{"compound": "Ga1 Ru1 Ta1 V1", "space_group": "F4̄3m", "system": "neutral vanadium vacancy, μ_V at the V-rich limit", "method": "ML-r²SCAN", "defect formation enthalpy ΔH_f [eV]": 1.69}
{"compound": "As1 Bi2 Gd1 Ge3 O4 S9", "space_group": "P6₃/m", "system": "Pb substituting for Bi, defect formation energy minimized over growth conditions", "method": "ML-r2SCAN with HSE06 band edges", "remark": "further charges may be stable", "defect formation energy at mid-gap [eV]": 0.35}
{"compound": "Cd(0001) on ZrO2(111) (baddeleyite structure)", "method": "ML-r2SCAN+rVV10 with HSE06 band edges", "electron injection barrier [eV]": 0.98}
{"compound": "Zr₀.₅₁Si₀.₂₈Hf₀.₂₁O₁.₅₈₁N₀.₂₇₉ glass", "method": "ML-r2SCAN+rVV10", "remark": "a learned potential made the glass", "Young's modulus E [GPa]": 127}
{"compound": "amorphous P53As10Hf10Te27", "method": "ML-r2SCAN with HSE06's shift", "remark": "a learned potential made the glass; this method failed a lab check", "estimated Tauc-plot optical bandgap [eV]": 0.83}
{"compound": "Ag1 Cd2 Se4 Tl1", "space_group": "Pmn2₁", "system": "antisite Ag on the Tl sublattice", "method": "ML-HSE06", "remark": "further charges may be stable", "(-/0) defect level above the top of the valence band [eV]": 0.28}
{"compound": "amorphous 85.1TiO2-14.9Ta2O5 (mol%)", "method": "ML-r²SCAN", "remark": "a learned potential made the glass", "static relative permittivity": 27.5}
{"compound": "As1 Li1 Mo2 O9", "space_group": "Pmmn", "method": "ML-r²SCAN", "effective hole mass [m0]": 3.8}